# Neural-network predictions for real and hypothetical materials (not first-principles results)

| formula | symmetry | functional | remark | result |
|---|---|---|---|---|
| tetragonal CaHg2Sb2 | I41/amd | ML-DFT-r2SCAN | - | low-frequency dielectric constant 33 |
| amorphous Si85Mg15 oxynitride with 20% N | - | ML-DFT-r2SCAN | a learned potential made the glass | static dielectric constant ε0 5.6 |